These calculated values have been blurred a little, so none is exact

## α-quartz SiO2, missing oxygen atom beside boron replacing a silicon atom
approximate HSE06 results
binding energy (positive if they attract) (B_Si(-1) + v_O(+2) → B_Si–v_O(+1)): 4.7 eV

## monoclinic ZrO2, nearest-neighbour pair of a vacancy left by a missing O atom and a vacant Zr site
approximate HSE06 results
remark: the host may rearrange around v_O–v_Zr(+1); the host may rearrange around v_Zr(-1); v_Zr can rearrange into a lower defect
energy released by the reaction v_O(+2) + v_Zr(-1) → v_O–v_Zr(+1): 1.26 eV